Rough figures, taken from calculations and perturbed at random.

With exchange and correlation described by approximate DFT-HSE06, the E(Ge site, bulk Si0.5Ge0.5) − E(main interface site) for Si0.5Ge0.5 on Ge(001) with a substitutional As impurity (Ge or Si site) at the interface (1.55·10¹⁴ at./cm²) (remark: the alloy is an ordered stand-in) is -0.1 eV.
For the Ga-Y pair (Ga_{Sn}–Y_{Sn}) in alpha-stannous oxide, the approximate DFT-HSE06 binding energy of the complex (positive = bound) for neutral defects is about 1.1 eV.
For rhombohedral GeTe (11-20) contacted by fcc Co (110) (remark: this method failed a lab check: a barrier's change between two metals on one substrate), the approximate r2SCAN+rVV10 with HSE06 band edges hole Schottky barrier is 1.29 eV.
Using approximate r2SCAN+rVV10 with HSE06 band edges, we find that the VBO (BiITe − ZrNBr) for ZrNBr on BiITe (remark: this method failed a lab check: barrier for holes) is 1.2 eV.
For a system consisting of a solid solution of rhenium in silver at a temperature of 500 K, the approximate DFT-r2SCAN GB segregation free energy is about 0.0 eV.
Next is NbPt2 on top of Ge (111) (remark: this method failed its lab check), where approximate r2SCAN with HSE06 band edges puts the hole Schottky barrier at -0.26 eV.
Question: For rhombohedral SrZrN2 (10-14) deposited on hexagonal MgTe (11-20), what is the CBO (SrZrN2 − MgTe) in approximate r2SCAN+rVV10 with HSE06 band edges? Answer: about -0.9 eV.
For cubic Mg3NF3 (100) deposited on wurtz-stannite AgCd2GaS4 (100), the approximate r2SCAN+rVV10 with HSE06 band edges CBO (Mg3NF3 − AgCd2GaS4) is about 2.62 eV.
